Estimates, from a fitted model

ML-estimated stiffness coefficient C11 [GPa]
neodymium nickel oxide Nd2Ni2O5 is 252
MnSi2Al is 288
Fe0.49Ni0.51 is 262
Ag-Bi compound Ag3Bi is 103
Ga2Zn3Ge3O12 is 243
molybdenum arsenide Mo3As7 is 259
platinum sulfide Pt3S4 is 195
lead antimonide PbSb is 95